Estimates, from a fitted model

# ML-estimated bulk modulus K [gigapascals]; ML-estimated tensile modulus [GPa]
Ag2Cl8DyNa3: 26.5, 22.9
Cu0.1Mn0.9O: 139, 137
BaSrC2O6: 54, 66
ErBiRh: 108, 107
Zr0.6Hf0.4CoSb: 137, 205
Ge10Se3: 37.4, 56
Eu2Ge2O7: 123, 139
Y12FeO20: 151, 176
V2Te9: 30.7, 31.0
Ga2Cu3Si3O12 (Ia-3d, #230): 166, 218
P213 Zr(SeO4)2: 67, 85
CaPPd: 89, 117
Nb2Pt0.2Rh0.8C: 246, 269
K2PdBr6: 16.2, 17.4
Ag2Cr3O10: 42.0, 37.7
PrP2Ni2 (I4/mmm, #139): 114, 195